{"formula": "film of MgLa on β-Ga2O3(-201)", "xc": "ML-r2SCAN with HSE06 band edges", "remark": "this method failed a lab check", "electron barrier [eV]": -0.3}
{"formula": "ScAl7N8", "sg": "Cm", "case": "Al and Sc on each other's sites, charge: 0", "xc": "ML-r2SCAN", "energy to exchange two nearby atoms [eV]": -0.7}
{"formula": "YLuO3/Sr0.5Pb0.5Zr0.5Ge0.5O3 heterostructure on a (001) NdScO3 substrate", "xc": "an ML model of a dielectric-dependent hybrid+SOC", "remark": "this method failed a lab check", "hole barrier from the first layer into the second [eV]": 0.0}
{"formula": "LaAlO3/AgNbO3 on LaAlO3(001)", "xc": "an ML model of a dielectric-dependent hybrid+SOC", "remark": "this method failed a lab check", "hole barrier from the first layer into the second [eV]": -1.2}
{"formula": "Sr2Co2AlC", "sg": "Pmn2_1, #31", "xc": "ML-r2SCAN", "formation energy [eV/atom]": -0.1}
{"formula": "Hf7MnCo2Si22", "sg": "Pmma", "xc": "ML-PBEsol", "bulk modulus [GPa]": 149}
{"formula": "Hf3N4(12-30)", "sg": "P6_3/m, #176", "xc": "ML-r2SCAN", "surface energy [J/m2]": 1.6}
{"formula": "Al3IrS6", "sg": "Cc, #9", "xc": "ML-r2SCAN and r2SCAN+rVV10", "static dielectric constant": 10}
{"formula": "In2Ge2O7", "sg": "C2/m", "case": "(111) surface, from the bulk band edges", "xc": "ML-r2SCAN", "ionization potential [eV]": 7.8}
{"formula": "Rh(111) coating on Zr-terminated Zr2SnC(0001)", "xc": "ML-r2SCAN+rVV10", "remark": "this method failed a lab check", "work of separation [J/m²]": 5.6}
{"formula": "RuAl(110) coating on Sr-terminated SrZrO3(101)", "xc": "ML-r2SCAN+rVV10 with HSE06 band edges", "electron barrier [eV]": 1.7}
{"formula": "Zr2Ni on AlP(001)", "xc": "ML-r2SCAN with HSE06 band edges", "remark": "this method failed a lab check", "electron barrier [eV]": 0.5}
{"formula": "rhodium containing dissolved scandium at 650 kelvin", "xc": "ML-r2SCAN", "free energy of segregation to grain boundaries [eV]": -0.5}
{"formula": "film of Sc3CoC4 on Si(001), with segregated In", "xc": "ML-r2SCAN with HSE06 band edges", "remark": "this method failed a lab check", "electron barrier [eV]": 0.3}
{"formula": "Ba8Bi15SbO48(11-20)", "sg": "P312, #149", "case": "from the bulk band edges", "xc": "ML-r2SCAN", "ionization potential [eV]": 6.8}
{"formula": "SnSe(100) (Pnma) grown on orthorhombic Si2N2O(110), lattice match 2", "xc": "ML-r2SCAN+rVV10", "remark": "this method failed a lab check", "work of separation [J/m²]": 0.9}
{"formula": "Ti4GaAsC2", "sg": "P-6m2, #187", "xc": "ML-r2SCAN", "plasma frequency [eV]": 3.6}
{"formula": "Fm-3m TiN(100) on P42/mnm SnO2(100), fit 2", "xc": "ML-r2SCAN+rVV10 with HSE06 band edges", "remark": "this method failed a lab check", "electron barrier [eV]": -0.5}
{"formula": "Na3SbF6", "sg": "P2_1/c, #14", "xc": "ML-r2SCAN", "formation energy [eV/atom]": -2.8}
{"formula": "Si0.44Ta0.4Al0.16O2.12 glass", "xc": "an ML model of a learned potential", "density [g/cm³]": 4.2}
{"formula": "NiRh(011)", "sg": "Pnna, #52", "xc": "ML-r2SCAN", "work function [eV]": 4.7}
{"formula": "La3Mg3In9Ge2Mo3Rh3", "sg": "C2, #5", "xc": "ML-r2SCAN", "shear modulus [GPa]": 44}
{"formula": "Au4Zn3As", "sg": "I4/mmm", "case": "(100) surface", "xc": "ML-r2SCAN", "work function [eV]": 4.7}
{"formula": "BaSr5Zr6(BO3)12(20-1)", "sg": "C2, #5", "case": "from the bulk band edges", "xc": "ML-r2SCAN", "ionization potential [eV]": 7.0}